Estimates for ideal, clean interfaces

| crystal | method | remark | separation work [J m⁻²] |
|---|---|---|---|
| zinc-blende ZnTe(100) deposited on rhombohedral NaInS₂(10-14) | surrogate r²SCAN+rVV10 | - | 0.4 |
| orthorhombic ZrPtGe(100) deposited on cubic Ca(100) | surrogate r²SCAN+rVV10 | - | 2.71 |
| cubic YB₁₂(110) deposited on cubic Laves phase PrPt₂(110) | surrogate r²SCAN+rVV10 | - | 4.04 |
| C2/c YNbO4(22-1) on F-43m AlP(111)B | surrogate r²SCAN+rVV10 | - | 1.34 |
| fcc Ag(100) deposited on L-Mg₂NF(100) | surrogate r²SCAN+rVV10 | this method failed a lab check: work of separation | 1.08 |
| cubic CeO₂(111) deposited on benitoite-type BaTiSi₃O₉(0001) | surrogate r²SCAN+rVV10 | - | 1.55 |
| Fm-3m NaCl(100) on Fm-3m CaSe(100) | surrogate r²SCAN+rVV10 | - | 0.27 |
| P4/mmm K2PdCl4(100) on I-42d CaGeN2(110) | surrogate r²SCAN+rVV10 | - | 0.4 |